Estimates for ideal, clean interfaces

crystal  theory  work of separation [J/m^2]
ZrTe₃(001)/Ti₈Se₃(001) interface  surrogate r2SCAN+rVV10  1.73
Pm-3m LaMg(110) on P6/mmm AlB2(10-12)  surrogate r2SCAN+rVV10  2.98
TiRu(110)/NbRu(101) interface  surrogate r2SCAN+rVV10  4.99
P63/mmc Co(10-10) on I4/mcm Mo5Ge3(110)  surrogate r2SCAN+rVV10  4.04